# Output of a DFT surrogate for materials that may not exist (not calculations)

Crystal; Space group; Case; Functional; Remark; Result
YAu/BAs(001) Schottky junction; -; -; ML-r2SCAN with HSE06 band edges; this method failed a lab check; n-type Schottky barrier 1.06 eV
Ta5Ti2CuPbC3; P4mm; -; ML-r²SCAN; -; predicted E_g 0.00 eV
GeMoSe5(01-12); R3m; -; ML-RPBE; -; E_ads(O) from RPBE 1.38 eV
Ga0.1875Al0.8125P–Ga0.5Al0.5P heterointerface, (001) orientation, at the in-plane lattice constant of GaAs; -; -; ML-HSE06+SOC; this method failed a lab check; valence band offset (Al0.8125Ga0.1875P relative to Al0.5Ga0.5P) -0.19 eV
Li4Al3Ge3O12Cl sodalite; -; Al/Ge site exchange, charge: 0; ML-r²SCAN; -; antisite pair formation energy (nearby sites) 0.92 eV
C4H6ClN3Cd; P21/c; -; ML-HSE; -; predicted E_g 5.70 eV
melt-quenched amorphous hafnium zirconium oxynitride (Zr/(Hf+Zr) = 0.46, N/(N+O) = 0.07); -; -; ML-r2SCAN+rVV10; a learned potential made the glass; density 7.74 g cm⁻³
P21/c Bi2O3(010) on F-43m SiC(110); -; -; ML-r2SCAN+rVV10; this method failed a lab check; separation work 1.90 J/m2
bilayer ZrTeS4; -; -; ML-r2SCAN+rVV10; this method failed a lab check; interfacial work of separation 0.254 J/m2
stack with a mixed oxide of beryllium (75%) and lutetium (25%) between amorphous SiO2 and amorphous HfO2; -; -; ML-r²SCAN; "a learned potential made the glass; this method failed a lab check; the HfO2 is largely crystalline"; threshold voltage shift -0.034 V
InAs with a Sc0.7Zr0.3ON0.43 overlayer; -; -; ML-r2SCAN with hybrid band edges; "a learned potential made the glass; this method failed a lab check"; CBO (Sc0.7Zr0.3O1N0.43 minus InAs) 2.59 eV
Pd6CuSb2; C2/m; -; ML-HSE; -; predicted E_g 0.00 eV
bilayer Sr2CuO2Cl2; -; -; ML-r2SCAN+rVV10; this method failed a lab check; interfacial work of separation 0.332 J/m2
PuCdBi2; P4/nmm; -; ML-r²SCAN; -; bulk modulus 47.8 GPa
BaSrTi2O6(100) (I4mm) [perovskite (110)] on Cu2O(110) (Pn-3m); -; -; ML-r2SCAN+rVV10 with HSE06 band edges; -; valence band offset (BaSrTi2O6 relative to Cu2O) -2.23 eV
Cs2LiF4; Cmce; -; ML-r2SCAN and HSE06; -; static relative permittivity 8.4
a-W–Ti (50 at.% W and 50 at.% Ti); -; -; ML-r²SCAN; "a learned potential made the glass; the modulus is about 15% above a fully relaxed glass's"; Young's modulus E 133 GPa
CoAl(100) (Pm-3m)/BaTiO3(100) (P4mm); -; -; ML-r2SCAN+rVV10 with HSE06 band edges; this method failed a lab check; n-type Schottky barrier 0.39 eV
C18H24CdN10O6; P-1; -; ML-r2SCAN+rVV10; -; bulk modulus 16.4 GPa
BaYAgS3(130); Cmcm; from the bulk band edges; ML-HSE; -; ionization potential (IP) 4.80 eV
GdMgScO4; Pnma; -; ML-HSE; -; predicted E_g 5.34 eV
Zr35Fe7Ge24(11-22); P63/mcm; -; ML-r2SCAN+rVV10; -; E_vac − E_F 3.89 eV
NiSi2(111)–single-layer ZrSe3 interface; -; -; ML-r2SCAN+rVV10 with HSE06 band edges; this method failed a lab check; n-type Schottky barrier 0.35 eV
Y2IrO6(10-10); P321; from the bulk band edges; ML-r²SCAN; -; ionization potential (IP) 6.05 eV
In0.4375Al0.5625As0.75Sb0.25–GaAs heterointerface, (001) orientation, at the in-plane lattice constant of Al0.8125Ga0.1875As; -; -; ML-HSE06+SOC; this method failed a lab check; valence band offset (In0.4375Al0.5625As0.75Sb0.25 relative to GaAs) 0.28 eV
manganese hexafluorozirconate (MnZrF6); R-3; (01-12)-oriented surface, from the bulk band edges; ML-r2SCAN+U; -; ionization potential (IP) 7.80 eV
Gd2TeSeO; P42/nmc; -; ML-r²SCAN; -; electron band mass 0.66 m_0
Ge4TeSe3; P2/c; at 300 kelvin; ML-r2SCAN+rVV10; -; isotopically pure lattice thermal conductivity 2.05 W/mK
Pt2Ag13; P-1; -; ML-r²SCAN; -; predicted E_g 0.00 eV
melt-quenched amorphous Ga0.55Mg0.3Ta0.1Si0.05O1.475; -; -; an ML model of a learned potential; -; density 4.40 g cm⁻³
rubidium disulfide (Rb2S2); P-62m; -; ML-r2SCAN and r2SCAN+rVV10; -; static relative permittivity 5.07
Sc3AgZn8; P3m1; -; ML-r²SCAN; -; plasma energy 3.09 eV